Predictions of a model fitted to DFT for known or invented materials (not first-principles results)

Calculations on the Be (0001)–LaOBr (001) (matlockite type) interface with ML-r2SCAN+rVV10 yield an equilibrium interface separation d_eq of 3.5 Å. Calculations on the Cd (0001)–MgF2 (101) (rutile type) interface with ML-r2SCAN+rVV10 yield an equilibrium interface separation d_eq of 2.8 Å. Calculations on the Rh (001)–ZrO2 (001) (tetragonal zirconia structure) interface with ML-r2SCAN+rVV10 yield an equilibrium interface separation d_eq of 1.6 Å. Calculations on the Li (110)–Si3N4 (10−10) (α-silicon nitride structure) interface with ML-r2SCAN+rVV10 yield an equilibrium interface separation d_eq of 1.3 Å.